None of the values below was calculated or measured; each is a machine-learned estimate of what the named method would yield. Some random noise has been added.

The table lists the ML-predicted DFT (r2SCAN) work of separation (relaxed separated slabs minus the joined interface, per unit area, with the impurity on its preferred side) for RuAl(110) in contact with Y-ended YB2(11-21) across an interface containing an amount of nitrogen equivalent to 0.21 ML (remark: not checked against measurements) as 1.6 J/m^2.
With the ML-predicted hybrid DFT (HSE06) functional, the pair binding energy (neutral defects, energy released on pairing) for a pair made of a F interstitial and an O interstitial in zinc-blende SiGe (ordered arrangement of the alloy atoms) works out to 1.1 eV.
The ML-predicted DFT (r2SCAN) number for the dopant segregation energy of substitutional carbon on the Si site at the junction of Zn and Si(001) (remark: an idealized interface) is about -0.15 eV.
[ML-predicted hybrid DFT (HSE06)] The E_bind (neutral defects, positive if bound) for Sc(Ti)-Te(O) in anatase (titanium dioxide) is 1.1 eV.
In ML-predicted r²SCAN+rVV10, the work of separation associated with an interface holding a sheet density of 5.0e14 boron atoms per cm² between CuPd(110) and PbF2(111) (remark: this method failed a lab check: a work of adhesion's change between two substrates) is about 0.79 J/m^2.
Using ML-predicted DFT (r2SCAN), we find that the interfacial work of separation (both surfaces relaxed, impurity retained by the one that binds it more strongly) for the interface between Au(111) and SnO2(110) containing an amount of magnesium equivalent to 1/4 ML (remark: not checked against measurements) is about 1.2 J/m^2.
The value we adopt for the ML-predicted DFT (r2SCAN) segregation energy (negative when the best interface site is more stable than a site inside the semiconductor) of the Au/Si(111) interface with an interstitial sodium atom (remark: an idealized interface) is about -2.7 eV.
Our ML-predicted DFT (r2SCAN) estimate of the segregation energy (energy change on moving the dopant from inside the semiconductor to its most stable interface site) for the Bi_Si substitutional defect located at the Si(001)/PdGe boundary (remark: an idealized interface) is -1.6 eV.
We consider a single nitrogen interstitial held at the vacancy-dopant cluster C4V in Ge, for which the ML-predicted hybrid DFT (HSE06) interstitial trapping energy (energy before capture minus energy after, neutral charge states throughout) is 3.3 eV.
In ML-predicted DFT (r2SCAN), the work of adhesion (energy per area to part the interface into relaxed surfaces, leaving the impurity where the energy is lower) associated with In(101)/ZrC(110) with a sheet density of 7.5e14 carbon atoms per cm² between film and substrate (remark: not checked against measurements) is 0.3 J/m^2.
